rhombohedral GaGeTe(0001) covered by trigonal ThCu$_2$P$_2$(0001); ML-r²SCAN+rVV10 with HSE06 band edges; VBO (ThCu$_2$P$_2$ − GaGeTe): 0.25 eV
Cc Cu2SiSe3(010) on P42/mnm MgF2(100); ML-r²SCAN+rVV10 with HSE06 band edges; VBO (Cu$_2$SiSe$_3$ − MgF$_2$): 6.45 eV
Pnma SrZnO2(001) on Pmc21 ScAlN2(100) [wurtzite (11-20)]; ML-r²SCAN+rVV10 with HSE06 band edges; VBO (SrZnO$_2$ − ScAlN$_2$): -1.33 eV
SiC(110) (F$\bar{4}$3m) covered by tetragonal HgCdTe$_2$(001) [zincblende (100)]; ML-r²SCAN+rVV10 with HSE06 band edges; VBO (HgCdTe$_2$ − SiC): 1.04 eV